Surrogate-model predictions

We ran surrogate r2SCAN+rVV10 on Ta4AlC3(0001) (P6_3/mmc) on top of CaSe(100) (Fm-3m) (remark: this method failed a lab check: work of separation) and found that its work of separation W_sep is 1.16 J/m2. When P4/mmm TiAlN2(001) [rock salt (100)] on Pnma FeB(210) is calculated with surrogate r2SCAN+rVV10, the work of separation W_sep is 3.03 J/m2. We ran surrogate r2SCAN+rVV10 on Gd2BiO2(101) (I4/mmm) on top of MgS(100) (Fm-3m) (remark: this method failed a lab check: work of separation) and found that its work of separation W_sep is 0.92 J/m2. We ran surrogate r2SCAN+rVV10 on Pt(110) (Fm-3m) on top of WB2(0001) (P6_3/mmc) and found that its work of separation W_sep is 5.79 J/m2.